compound  symmetry  system  functional  remark  result
amorphous GeSbTeSe (atomic ratio Ge:Sb:Te:Se = 18:4:46:32)  -  -  ML-r2SCAN+rVV10  a learned potential made the glass  density 5.03 g/cm^3
PtZrO4  P-62c  -  ML-r2SCAN, quasi-harmonic to first order  -  r2SCAN-calculated average linear thermal expansivity at T = 300 K 4.3 ppm/°C
tetragonal Ni2B(110)/tetragonal Ba4As2O(110) interface  -  -  ML-r2SCAN+rVV10 with HSE06 band edges  this method failed a lab check  Schottky barrier height for electrons 0.48 eV
Au3Co2Zr3Cs3S11  Cmcm  -  ML-r²SCAN  -  static dielectric constant κ 14.8
W  Pm-3n  dilute Ni solute  ML-r²SCAN  -  solution energy E_sol (elemental solute reference) 0.68 eV
In2ZnNi5N2  I4/mmm  -  ML-r²SCAN  -  formation energy per atom -0.10 eV per atom
Ir(Mn) alloy at 600 K  -  -  ML-r²SCAN  -  ΔG_seg at grain boundaries -0.16 eV
Ga6ZnBe2O12  P63mc  -  ML-r²SCAN  -  electron effective mass m* 0.32 m_e
SrVO5SeF  Pbca  H_i, in the growth regime where the defect forms most readily  ML-r2SCAN with HSE06 band edges  further charges may be stable  defect formation energy E^f for a mid-gap Fermi level 0.23 eV
Ru(10-10)–1L Bi2Te3 interface  -  -  ML-r2SCAN+rVV10  -  unrelaxed work of separation W_sep 3.34 J m-2
CaS3  P-421m  -  ML-r²SCAN  -  ε_∞ (r2SCAN) 6.04
CrCuSnTe2S  P1  -  ML-r2SCAN+rVV10  without LO-TO splitting  maximum zone-center phonon frequency (no LO-TO splitting) 319 cm⁻¹